Machine-learning estimates for known or invented materials

- Ba3Ca2Ge2N6(001) surface in #12: ML-r2SCAN ionization energy 1.85 eV
- Na4Y3InO8(01-12) surface in #166: ML-r2SCAN+rVV10 ionization energy 4.64 eV
- Bi3GaTe6(100) surface in #5: ML-r2SCAN+rVV10 ionization energy 5.15 eV
- Nd9Se2S4Br10Cl5(10-2) surface in #3: ML-r2SCAN+rVV10 (remark: 4f levels left out) ionization energy 6.22 eV
- In2AuAsP4(100) surface in #82: ML-r2SCAN ionization energy 4.93 eV
- KCdVO4(011) surface in #62: ML-r2SCAN ionization energy 5.75 eV
- GaAlF6(01-12) surface in #148: ML-r2SCAN ionization energy 10.17 eV
- SrCdPF in P4/nmm, (101) surface: ML-r2SCAN ionization energy 3.61 eV
- H20C21(100) surface in #126: ML-r2SCAN+rVV10 ionization energy 4.80 eV
- HoTaO3 in P21, (10-2) surface: ML-r2SCAN (remark: 4f levels left out) ionization energy 3.48 eV
- RbLaMo2O8 in P-3m1, (0001) surface: ML-r2SCAN+rVV10 ionization energy 6.78 eV
- SrGaCrO4(100) surface in #62: ML-r2SCAN ionization energy 3.33 eV